Estimates, from a fitted model

Columns: ML-estimated Debye temperature [kelvin]; ML-estimated linear coefficient of thermal expansion [10⁻⁶/K]; ML-estimated H_V [gigapascals]; ML-estimated volume modulus [GPa]; ML-estimated thermal conductivity [W/(m K)]
K-Pm compound K$_{0.5}$Pm$_{0.5}$ 120, 31.2, 0.361, 9, 15.8
barium platinum selenide BaPt$_2$Se$_2$ (P2$_1$/m) 166, 13.7, 2.26, 67, 5.8
Ag2CuBr4 125, 22.6, 0.59, 22, 0.460
CdSiSb2 223, 6.0, 4.16, 56, 4.68
Cu0.1Mn2.05Ir5B2 299, 9.1, 7.1, 260, 11.6
SrPPt2.37Pd0.63 195, 11.6, 5.1, 130, 13.7
La-Ga-Pd compound La$_3$Ga$_4$Pd$_4$ 213, 13.7, 4.55, 90, 9.2
SnSe$_{0.83}$S$_{0.17}$ 193, 16.3, 0.67, 35, 1.07
SrSb$_2$Pt 219, 14.2, 3.18, 73, 11.0
strontium lutetium iridium oxide Sr$_2$LuIrO$_6$ 387, 8.7, 9.6, 160, 2.70
BCeCo3 349, 10.2, 8.4, 170, 6.3
Rh-Zr compound Rh$_{0.25}$Zr$_{0.75}$ 214, 9.6, 4.48, 110, 3.07
GaAs0.9Sb0.1 333, 6.2, 6.3, 72, 13.8
Ba$_5$B$_4$Mo$_3$O$_{17}$ 391, 10.6, 8.2, 100, 3.92
ordered YAl$_{1.5}$Ga$_{0.5}$ 394, 13.2, 4.73, 78, 20.3
terbium sulfide Tb$_7$S$_8$ (C2/c) 262, 12.3, 3.64, 90, 24.1